These calculated values have been blurred a little, so none is exact.

According to approximate r²SCAN, the metastable transition level above valence band (-1/-2) for the (Zr_La + V_O) complex in hexagonal lanthanum oxide equals 4.02 eV.
With the approximate r2SCAN+rVV10 with HSE06 band edges functional, the valence offset (film less substrate) for an Y₂MoO₆ (010) (C2/c)/LaTaO₄ (100) (P2₁/c) heterostructure works out to 0.3 eV.
The approximate HSE06 transition level below conduction band (0/-1) for the (O_F + V_F) complex in alpha-calcium fluoride is about 0.98 eV.
As for the (Sr_La + V_La) complex in rhombohedral perovskite lanthanum aluminate, the lowest energy found relative to the nearest pair (charge -4, 5.37 Å apart) with approximate r²SCAN comes out at about -0.09 eV.
In this work, the lowest energy found relative to the nearest pair (charge -2, 4.65 Å apart) for the (F_O + V_La) complex in rhombohedral perovskite lanthanum aluminate at the approximate r²SCAN level is about 0.24 eV.
Method: approximate r2SCAN with HSE06 band edges; property: electron barrier; structure: ZrCu₅ on α-Ga₂O₃ (0001) (remark: this method failed its lab check); value: 0.43 eV.
We consider P hopping between interstitial positions in hexagonal lanthanum oxide (P3̄m1, net charge +5) (remark: The lowest form's or the saddle's largest moves, in the smaller cell and then in HSE06, add up to over 0.8 Å, so HSE06's value is less sure), for which the approximate r²SCAN migration barrier (within the (0 0 1) plane) is 2.8 eV.
Note on the (In_Ge + S_Ge) complex in alpha-germanium: lowest energy found relative to the nearest pair (charge +1, 4.71 Å apart) with approximate r²SCAN is 0.9 eV.
